# Predictions of a model fitted to DFT for real and hypothetical materials (not first-principles results)

Calculations on a fluorine-on-oxygen substitution (F_{O}) in auric oxide (Au2O3) in Fdd2, orthorhombic with ML-DD-RSH-CAM (remark: further charges may be stable) yield a (0/+1) defect level above the top of the valence band of 1.71 eV.

Calculations on a cadmium antisite on the iron site (Cd_{Fe}) in CdFe2Te4 in I-4, tetragonal with ML-hybrid DFT (HSE06) (remark: further charges may be stable) yield a (0/+1) defect level above the top of the valence band of 0.24 eV.

With ML-r2SCAN+rVV10 with HSE06 band edges, we obtain for a holmium-on-aluminum substitution (Ho_{Al}) in ordered AgIn0.5Al0.5Se2 in I-4, tetragonal (remark: further charges may be stable; 4f levels left out) a (0/+1) defect level above the top of the valence band of 0.01 eV.

Calculations on a samarium-on-lithium substitution (Sm_{Li}) in CuLi3Se2 in I4132, cubic with ML-DD-RSH-CAM (remark: further charges may be stable; 4f levels left out) yield a (0/+1) defect level above the top of the valence band of 2.91 eV.

Calculations on Nb on Zr's site in La2Zr2O7 in C2/m with ML-hybrid DFT (HSE06) (remark: further charges may be stable) yield a (0/+1) defect level above the top of the valence band of 4.58 eV.

With ML-DD-RSH-CAM, we obtain for a silicon-on-boron substitution (Si_{B}) in B2BaHfO6 in R-3c, rhombohedral (remark: further charges may be stable) a (0/+1) defect level above the top of the valence band of 5.25 eV.

With ML-r2SCAN with HSE06 band edges, we obtain for an oxygen vacancy (V_{O}) in Mg2O8Si3 in P21/c, monoclinic (remark: further charges may be stable) a (0/+1) defect level above the top of the valence band of 2.93 eV.

Calculations on an antimony-on-tin substitution (Sb_{Sn}) in SSeSn in P3m1, trigonal with ML-hybrid DFT (HSE06) (remark: further charges may be stable) yield a (0/+1) defect level above the top of the valence band of 1.05 eV.

With ML-r2SCAN with HSE06 band edges, we obtain for a cadmium antisite on the sulfur site (Cd_{S}) in cadmium sulphide (CdS) in R3m, rhombohedral (remark: further charges may be stable) a (0/+1) defect level above the top of the valence band of 1.83 eV.

Calculations on interstitial selenium (Se_{i}) in In4Se4Sn in Pa-3, cubic with ML-r2SCAN with HSE06 band edges (remark: further charges may be stable) yield a (0/+1) defect level above the top of the valence band of 0.50 eV.

With ML-r2SCAN with HSE06 band edges, we obtain for a niobium-on-tin substitution (Nb_{Sn}) in O16Sn7Ti in Immm, orthorhombic (remark: further charges may be stable) a (0/+1) defect level above the top of the valence band of 2.90 eV.

Calculations on a rhodium vacancy (V_{Rh}) in F4HRh3Se9Sr7 in P21/m, monoclinic with ML-DD-RSH-CAM (remark: further charges may be stable) yield a (0/+1) defect level above the top of the valence band of 0.75 eV.